Surrogate-model predictions for known or invented materials

ML-r²SCAN predicts that the (1 1 3) face of tetragonal CuEr2Sb4 (space group P-4m2, No. 115) has a surface energy of 0.80 J/m².
ML-r2SCAN+rVV10 with HSE06 band edges gives a film of SrN2O6(100) on rhombohedral Al2O3(01-12) a valence offset (film less substrate) of -0.76 eV.